# Neural-network predictions for materials that may not exist (not calculations)

Sb2 Sc1 Y1 in R-3m, no. 166
functional: ML-r2SCAN+rVV10
lowest plasmon: 15.3 eV

La4Fe2Co4Ag3Po2 in R-3
functional: ML-r2SCAN
lowest plasmon: 11.8 eV

P2 Sn1 Ti1 in P4/nmm, no. 129
functional: ML-r2SCAN
lowest plasmon: 18.1 eV

B6 Co1 Zr2 in Pbam, no. 55
functional: ML-r2SCAN
lowest plasmon: 21.7 eV

Be3 Co1 Cu2 Fe1 in Cmcm, no. 63
functional: ML-r2SCAN
lowest plasmon: 17.9 eV

B1 Pd2 Pt2 in P-3m1, no. 164
functional: ML-r2SCAN
lowest plasmon: 23.2 eV

MgNbFe2 in P4/mmm
functional: ML-r2SCAN
lowest plasmon: 16.3 eV

Ir1 Mn2 Ru1 Si2 Ti2 in P-4m2, no. 115
functional: ML-r2SCAN
lowest plasmon: 21.0 eV

Ga3 Ru1 in Pm-3n, no. 223
functional: ML-r2SCAN
lowest plasmon: 15.9 eV

Mg5 Pt1 Ru2 in Pbam, no. 55
functional: ML-r2SCAN
lowest plasmon: 14.2 eV

ZrNb3In2Te2 in P-3m1
functional: ML-r2SCAN
lowest plasmon: 17.3 eV

Co5 Ni1 O4 Tc2 Te8 in C2/m, no. 12
functional: ML-r2SCAN+rVV10
lowest plasmon: 17.8 eV

Ba3 Cu4 Ga2 in C2/m, no. 12
functional: ML-r2SCAN
lowest plasmon: 9.5 eV

Bi2 Nb7 O17 V3 in P-3, no. 147
functional: ML-r2SCAN+rVV10
lowest plasmon: 12.8 eV

B2 Mo3 Nb2 Pt6 Sc3 in P4/mmm, no. 123
functional: ML-r2SCAN
lowest plasmon: 13.7 eV

Nb2 Pt1 Ta5 in C2/m, no. 12
functional: ML-r2SCAN
lowest plasmon: 21.9 eV

Ge4 Pd2 Ti3 Zn1 in P-4m2, no. 115
functional: ML-r2SCAN
lowest plasmon: 17.3 eV

ordered NiGe$_{0.75}$Si$_{0.25}$ in P2$_{1}$/m, no. 11
functional: ML-r2SCAN
lowest plasmon: 19.5 eV

B8 Be2 Fe12 Re1 Sc1 in Pbam, no. 55
functional: ML-r2SCAN
lowest plasmon: 21.7 eV

Ba4 Cr1 La1 Pd1 Sn1 in P2, no. 3
functional: ML-r2SCAN
lowest plasmon: 8.6 eV

ordered Ge$_{0.5}$Sn$_{0.5}$Pd in Fm-3m, no. 225
functional: ML-r2SCAN
lowest plasmon: 14.0 eV

Ag2 Ba12 In7 Pt2 in P4mm, no. 99
functional: ML-r2SCAN
lowest plasmon: 8.7 eV

As1 Bi1 Sc4 Se2 in P2/m, no. 10
functional: ML-r2SCAN
lowest plasmon: 17.4 eV

Ba4 Se5 Y1 in I4/m, no. 87
functional: ML-r2SCAN+rVV10
lowest plasmon: 1.2 eV

MgGaAl2 in P4/mmm
functional: ML-r2SCAN
lowest plasmon: 14.6 eV

SmYCuAg in P2
functional: ML-r2SCAN
lowest plasmon: 11.6 eV

Fe6In in R-3
functional: ML-r2SCAN
lowest plasmon: 14.1 eV

Al5 Cu3 In2 in Ibam, no. 72
functional: ML-r2SCAN
lowest plasmon: 14.3 eV

Co1 Mo1 Ti1 W1 in P4/mmm, no. 123
functional: ML-r2SCAN
lowest plasmon: 15.5 eV

Al3 In1 Ru1 in P-3m1, no. 164
functional: ML-r2SCAN
lowest plasmon: 15.8 eV

Co1 Ir3 Pt1 V7 Zn9 in C2/m, no. 12
functional: ML-r2SCAN
lowest plasmon: 15.1 eV

Ca1 In4 Sr2 Zn1 in Amm2, no. 38
functional: ML-r2SCAN
lowest plasmon: 10.9 eV